amorphous As77La23 oxide was studied in an ML model of a learned potential, where its mass density (ρ) equals 4.26 g/cm^3.

Within an ML model of a learned potential, amorphous silicon-arsenic-selenium (15 at.% Si, 18 at.% As and 67 at.% Se) is found to have a mass density (ρ) of 3.68 g/cm^3.

amorphous gallium-antimony-tellurium-selenium (17 at.% Ga, 8 at.% Sb, 49 at.% Te and 26 at.% Se) was studied in an ML model of a learned potential, where its mass density (ρ) equals 5.35 g/cm^3.

amorphous Si-Mg-Al-O (cation ratio Si:Mg:Al = 61:26:13) was studied in an ML model of a learned potential, where its mass density (ρ) equals 2.44 g/cm^3.

Within an ML model of a learned potential, amorphous Sb71Mg24Y5 oxynitride with 40% N is found to have a mass density (ρ) of 4.89 g/cm^3.

Within an ML model of a learned potential, amorphous germanium-arsenic-selenium-sulfur (27 at.% Ge, 17 at.% As, 47 at.% Se and 9 at.% S) is found to have a mass density (ρ) of 4.08 g/cm^3.

amorphous Sb14Ge10As5Se71 was studied in an ML model of a learned potential, where its mass density (ρ) equals 4.51 g/cm^3.

Within an ML model of a learned potential, amorphous germanium-arsenic-sulfur (11 at.% Ge, 12 at.% As and 77 at.% S) is found to have a mass density (ρ) of 2.40 g/cm^3.

amorphous Ge29.5Sc5.3Ti1.9Ta1.1O39.1N23 was studied in an ML model of a learned potential, where its mass density (ρ) equals 4.15 g/cm^3.

amorphous Al-Si-Ta-O (cation ratio Al:Si:Ta = 55:43:2) was studied in an ML model of a learned potential, where its mass density (ρ) equals 2.66 g/cm^3.

Within an ML model of a learned potential, amorphous Si33.4Al3.3O46.2N17.1 is found to have a mass density (ρ) of 2.53 g/cm^3.

amorphous silicon-arsenic-tellurium-selenium (8 at.% Si, 19 at.% As, 26 at.% Te and 47 at.% Se) was studied in an ML model of a learned potential, where its mass density (ρ) equals 4.42 g/cm^3.

Within an ML model of a learned potential, amorphous Si-Ta-O (cation ratio Si:Ta = 51:49) is found to have a mass density (ρ) of 4.46 g/cm^3.

amorphous Y74Si26 oxide was studied in an ML model of a learned potential, where its mass density (ρ) equals 4.56 g/cm^3.

amorphous Si85Sc11Al4 oxynitride with 32% N was studied in an ML model of a learned potential, where its mass density (ρ) equals 2.68 g/cm^3.

amorphous gallium-germanium-tellurium (6 at.% Ga, 4 at.% Ge and 90 at.% Te) was studied in an ML model of a learned potential, where its mass density (ρ) equals 5.67 g/cm^3.

Within an ML model of a learned potential, amorphous Ta18.7Si15.3O42.9N23.1 is found to have a mass density (ρ) of 5.55 g/cm^3.

Within an ML model of a learned potential, amorphous Y-Ta-Si-O (cation ratio Y:Ta:Si = 63:31:6) is found to have a mass density (ρ) of 5.90 g/cm^3.

amorphous silicon-arsenic-tellurium-selenium (9 at.% Si, 16 at.% As, 24 at.% Te and 51 at.% Se) was studied in an ML model of a learned potential, where its mass density (ρ) equals 4.35 g/cm^3.

Within an ML model of a learned potential, amorphous Sb10Ge14Se39S37 is found to have a mass density (ρ) of 3.59 g/cm^3.

Within an ML model of a learned potential, amorphous Si27Sb11Se21S41 is found to have a mass density (ρ) of 2.60 g/cm^3.

amorphous Ta21.5Si9.4Y2.7O46.5N19.9 was studied in an ML model of a learned potential, where its mass density (ρ) equals 6.09 g/cm^3.

amorphous Al45Ge31Be20Ti4 oxide was studied in an ML model of a learned potential, where its mass density (ρ) equals 3.28 g/cm^3.

amorphous Sb71Ta29 oxide was studied in an ML model of a learned potential, where its mass density (ρ) equals 5.13 g/cm^3.

Within an ML model of a learned potential, amorphous La-Si-Al-Ti-O (cation ratio La:Si:Al:Ti = 55:33:6:6) is found to have a mass density (ρ) of 4.88 g/cm^3.

Within an ML model of a learned potential, amorphous Sb31As4Te43S22 is found to have a mass density (ρ) of 5.36 g/cm^3.

Within an ML model of a learned potential, amorphous germanium-arsenic-tellurium-selenium (10 at.% Ge, 21 at.% As, 44 at.% Te and 25 at.% Se) is found to have a mass density (ρ) of 4.92 g/cm^3.

amorphous As60Ti28Mg12 oxide was studied in an ML model of a learned potential, where its mass density (ρ) equals 3.74 g/cm^3.

Within an ML model of a learned potential, amorphous Si18.2Y14.4Sr9.7O37.5N20.2 is found to have a mass density (ρ) of 4.10 g/cm^3.

amorphous gallium-silicon-tellurium-selenium (33 at.% Ga, 35 at.% Si, 15 at.% Te and 17 at.% Se) was studied in an ML model of a learned potential, where its mass density (ρ) equals 4.38 g/cm^3.

Within an ML model of a learned potential, amorphous silicon-antimony-selenium (5 at.% Si, 33 at.% Sb and 62 at.% Se) is found to have a mass density (ρ) of 4.87 g/cm^3.

Within an ML model of a learned potential, amorphous germanium-antimony-tellurium-selenium (28 at.% Ge, 14 at.% Sb, 35 at.% Te and 23 at.% Se) is found to have a mass density (ρ) of 5.23 g/cm^3.